# Machine-learning estimates for real and hypothetical materials (not calculations)

crystal & space group & functional & gap to the next-higher conduction band in the same spin channel [eV] \\
\hline
BaCoGdO4 & I4mm, No. 107 & ML-r2SCAN+U & 0.23 \\
Nb2NiO10Se2 & P-1, No. 2 & ML-r2SCAN+U & 0.05 \\